{"formula": "LiBO2", "sg": "P3121", "xc": "ML-r²SCAN", "electron effective mass [m₀]": 0.71}
{"formula": "Ni4B3 on ZnTe(001)", "xc": "ML-r²SCAN", "interface energy [J/m²]": 1.42}
{"formula": "YNiRh4Ga2", "sg": "P4/mmm", "xc": "ML-r²SCAN", "predicted band gap Eg [eV]": 0.00}
{"formula": "Be₃GeTe₅", "sg": "P1", "case": "tellurium interstitial", "xc": "ML-HSE", "remark": "further charges may be stable", "charge-state transition level (0/1+) referenced to the VBM [eV]": 0.21}
{"formula": "monolayer SnSe2 on V(110)", "xc": "ML-r2SCAN+rVV10 with HSE06 band edges", "remark": "this method failed a lab check", "barrier height ΦBn [eV]": 0.58}
{"formula": "amorphous tantalum phosphorus strontium oxide (Ta₀.₆₇P₀.₂₃Sr₀.₁O₂.₃₅)", "xc": "ML-r2SCAN+rVV10", "remark": "a learned potential made the glass", "elastic modulus (E) [GPa]": 74}
{"formula": "Ti6Sn2TeC3N3O", "sg": "Pmmn", "case": "C and Ti on each other's sites, charge: 0", "xc": "ML-r²SCAN", "defect formation energy E_form of a closely spaced antisite pair [eV]": 5.59}
{"formula": "Sc₂Ir₂Ge₃Ti", "sg": "Cm", "xc": "ML-r²SCAN", "shear modulus [GPa]": 65}
{"formula": "Hg₂Ge₂SbN₃", "sg": "C2", "case": "mercury interstitial migration, ion charge: 2, path: the easiest", "xc": "ML-r2SCAN on a learned potential's paths", "migration energy barrier [eV]": 0.42}
{"formula": "Be₂Ti₃C₄", "sg": "C2", "xc": "ML-r²SCAN", "plasma frequency [eV]": 3.12}
{"formula": "YPdInAg", "sg": "Cmcm", "xc": "ML-r2SCAN+rVV10", "shear modulus [GPa]": 33.4}
{"formula": "amorphous N65H35 at 3.190 g/cm³", "xc": "ML-r2SCAN+rVV10", "remark": "a learned potential made the glass", "E_form [eV per atom]": 0.12}
{"formula": "OsY₆O₁₂", "sg": "R3̄", "xc": "ML-HSE", "predicted band gap Eg [eV]": 1.40}
{"formula": "crystalline Mo3YN4 on amorphous Al2O3", "xc": "ML-r²SCAN", "remark": "a learned potential made the glass", "unrelaxed W_sep [J/m²]": 1.76}
{"formula": "interface of BaSnO₃ with Ba₀.₅Sr₀.₅ZrO₃, strained to K₀.₅Ag₀.₅Ta₀.₂₅Sb₀.₇₅O₃ (001)", "xc": "an ML model of a dielectric-dependent hybrid + SOC", "remark": "this method failed a lab check", "ΔEv (BaSnO₃ relative to Ba₀.₅Sr₀.₅ZrO₃) [eV]": -0.27}
{"formula": "SnTl₂SeS₂", "sg": "Pnma", "xc": "ML-r2SCAN+rVV10", "bulk modulus B [GPa]": 23.2}
{"formula": "Pd₁₈InMg₂Sr₃", "sg": "Pmm2", "xc": "ML-r²SCAN", "predicted band gap Eg [eV]": 0.00}
{"formula": "ScPt contact to Ge(110)", "xc": "ML-r2SCAN with HSE06 band edges", "remark": "this method failed a lab check", "barrier height ΦBn [eV]": 0.45}
{"formula": "amorphous Sb-Se (47 at.% Se, balance Sb)", "xc": "ML-r2SCAN+D3", "remark": "a learned potential made the glass", "E_form [eV per atom]": -0.11}
{"formula": "Bi₄O₇(010) on Ti₂O(011̄1), coincidence cell 2", "xc": "ML-r2SCAN+rVV10", "remark": "this method failed a lab check", "work of separation [J/m²]": 3.69}
{"formula": "GaSb/Al0.5625Ga0.4375N on GaN(10−10)", "xc": "ML-HSE06 + SOC", "remark": "this method failed a lab check", "ΔEc (Al₀.₅₆₂₅Ga₀.₄₃₇₅N relative to GaSb) [eV]": 0.51}
{"formula": "ordered BaZnSn₂.₆₂₅Ge₀.₃₇₅", "sg": "I4mm", "xc": "ML-r²SCAN", "shear modulus [GPa]": 23.1}
{"formula": "Th₂SbON", "sg": "I4̄m2", "xc": "ML-r²SCAN", "clamped-ion permittivity ε∞ computed with the r2SCAN functional": 12.2}
{"formula": "interface of LaScO₃ with Ba₀.₅Pb₀.₅Sn₀.₅Ti₀.₅O₃, strained to SrHfO₃ (001)", "xc": "an ML model of a dielectric-dependent hybrid + SOC", "remark": "this method failed a lab check", "ΔEv (LaScO₃ relative to Ba₀.₅Pb₀.₅Sn₀.₅Ti₀.₅O₃) [eV]": -0.35}
{"formula": "InYTe₃", "sg": "Cmc2₁", "xc": "ML-r2SCAN, without spin-orbit coupling, over all directions", "electron effective mass [m₀]": 0.46}
{"formula": "Co₁₁Ti₃Ca₁₆SrO₄₀", "sg": "R3m", "xc": "ML-r2SCAN+U", "electron effective mass [m₀]": 4.9}
{"formula": "Pb(CN)I", "sg": "P3m1", "case": "temperature: 300", "xc": "ML-r²SCAN", "direction-averaged phonon thermal conductivity of the isotopically pure crystal at 300 K from the Boltzmann transport equation with r2SCAN [W/m·K]": 1.79}
{"formula": "TiSb₂ contact to c-BN(001)", "xc": "ML-r2SCAN with HSE06 band edges", "remark": "this method failed a lab check", "barrier height ΦBn [eV]": 2.94}
{"formula": "amorphous As-Ge (33 at.% Ge, balance As)", "xc": "an ML model of a learned potential", "mass density [g/cm³]": 4.74}
{"formula": "Ir(001) deposited on Y₂Si₂O₇(110)", "xc": "ML-r2SCAN+rVV10", "remark": "this method failed a lab check", "work of separation [J/m²]": 1.42}
{"formula": "CuMnAs(001)/cubic CuI(110)", "xc": "ML-r2SCAN+rVV10 with HSE06 band edges", "remark": "this method failed a lab check", "barrier height ΦBn [eV]": 1.49}
{"formula": "interface of β-(In₀.₁₂₅Ga₀.₈₇₅)₂O₃ with β-(Al₀.₆₂₅Ga₀.₃₇₅)₂O₃, strained to β-Al₀.₅Ga₁.₅O₃ (001)", "xc": "an ML model of a dielectric-dependent hybrid + SOC", "remark": "this method failed a lab check", "ΔEc (β-Al₁.₂₅Ga₀.₇₅O₃ relative to β-In₀.₂₅Ga₁.₇₅O₃) [eV]": 1.33}